Estimated by a model fitted to DFT

diamond-cubic Ge (Fd-3m), F on Ge's site next to S on Ge's site by surrogate HSE06 -> charge-conserving binding energy for F_Ge(+1) + S_Ge(0) → F_Ge–S_Ge(+1) 2.42 eV
monoclinic HfO2, one H atom in an interstitial position and Cu substituting for Hf on neighbouring sites by ML-estimated HSE06 -> binding energy of the pair in charge state -1 1.33 eV